Estimates, from a fitted model

Columns: ML-estimated bulk modulus [gigapascals]; ML-estimated Debye temperature θ_D [K]; ML-estimated temperature of fusion [K]; ML-estimated shear modulus [gigapascals]; ML-estimated thermal conductivity [W/m·K]
Mg₂Mn₈Si₁₅, 145 640 1440 100 7.6
ZnTe₀.₉₈S₀.₀₂, 51 220 1497 23 8.3
Ni₂Ge₃, 135 350 1063 56 33.8
PtN₅ [Pmc2₁, orthorhombic], 25.5 230 510 17 12.4
Ta₃MnI₉O₅, 24.6 140 888 13 1.03
Tl₁.₇₈Cd₀.₂₂Fe₂O₇, 172 360 1214 57 3.01
GdCoO₃, 177 460 2041 90 5.6
Zn₃Si₇Ge₂N₁₄, 190 740 1878 110 12.0
Ir₀.₃Os₀.₇, 386 450 2922 250 76
Yb₀.₄Eu₀.₆ [P6₃/mmc, hexagonal], 13.1 120 1046 9 1.36
LaHO2, 78 340 1530 34 4.01
Ni2Mo3C0.25N0.75, 342 520 1751 140 11.0
Mn₂C₃, 168 640 1697 90 19.5
CaPt₃, 166 260 1962 71 34.4
Fe0.78Mg1.22SiO4, 143 650 1717 69 3.73
Ge₄Ni₁₅ [I-43d, cubic], 194 390 1376 73 18.2